FeNi$_{19}$O$_{20}$ (space group C2/m); ML-r²SCAN+U; static permittivity 12.2
K3Bi2B4IO10 (space group R3m); ML-r²SCAN; static permittivity 9.5
ordered MgBeTe$_{0.5}$Se$_{1.5}$ (space group C2); ML-HSEsol; static permittivity 7.5
ordered Zn$_{1.2}$Cd$_{1.8}$Mo$_{0.6}$W$_{0.4}$O$_6$ (space group P2$_1$/c); ML-r²SCANh; static permittivity 27.3
Ti$_2$ZrO$_6$ (space group Pnma); ML-HSE06; static permittivity 44.1
V$_2$HfCaO$_8$ (space group I$\bar{4}$); ML-r²SCAN; static permittivity 18.6
RuZn$_2$Se$_2$F$_{17}$ (space group R3); ML-r²SCAN and r²SCAN+rVV10; static permittivity 6.46
Ca₂MgHfTe₅ (space group Cmc2₁, orthorhombic); ML-r²SCAN; static permittivity 32.1
HfSc$_2$CaO$_6$ (space group R3); ML-r²SCAN; static permittivity 17.0
ReHPO3 (space group Cc); ML-r²SCAN and r²SCAN+rVV10; static permittivity 7.4
ZnAg$_2$P$_2$S$_6$ (space group C2/c); ML-r²SCAN and r²SCAN+rVV10; static permittivity 10.3
TiCaF$_5$ (space group P2$_1$/c); ML-r²SCAN+U and HSE06; static permittivity 6.9
InSeI (space group P3m1); ML-r²SCAN and r²SCAN+rVV10; static permittivity 11.9
PdSe$_2$ (space group I$\bar{4}$2d); ML-r²SCAN and r²SCAN+rVV10; static permittivity 15.5
CrCaO$_4$ (space group P2$_1$/c); ML-r²SCANh; static permittivity 9.2
K2MgHF3 (space group Pnnm); ML-PBEsol+U; static permittivity 7.3
C$_6$H$_{12}$Li$_2$O$_{12}$S$_2$ (space group P$\bar{1}$); ML-r²SCAN; static permittivity 4.88
Cu$_2$O$_3$K$_3$Br (space group Pmc2$_1$); ML-r²SCAN+rVV10 and HSE06; static permittivity 6.6
Nd₃CuGeS₇ (space group P6₃, hexagonal); ML-r²SCAN; static permittivity 14.7
ordered Zr$_{0.75}$Ti$_{0.25}$GeO$_3$ (space group Pm); ML-HSE06; static permittivity 17.0
NdCsTe$_2$ (space group R$\bar{3}$m); ML-r²SCAN and r²SCAN+rVV10; static permittivity 12.3
Ho$_2$CF$_2$ (space group P$\bar{3}$m1); ML-r²SCAN; static permittivity 27.1
SbTeSe (space group P$\bar{1}$); ML-r²SCAN; static permittivity 73
Hf$_2$Ba$_3$O$_7$ (space group I4/mmm); ML-r²SCAN; static permittivity 30.2